Machine-learning estimates, not calculations

We ran ML-estimated HSE06 on a vacancy of C next to interstitial Na in 4H-SiC and found that its complex binding energy for total charge +2 is 0.48 eV.

We ran surrogate HSE06 on a complex of a single Re atom replacing Hf and a single La atom replacing Hf at nearest-neighbour separation in polar orthorhombic HfO2 [Pca21] and found that its stabilization energy of the pair in La_Hf(-1) + Re_Hf(+3) → La_Hf–Re_Hf(+2) is 0.73 eV.

When the C_O-Si_O pair in α-quartz SiO2 is calculated with ML-predicted HSE06, the binding energy (positive if they attract) (between neutral defects) is 3.85 eV.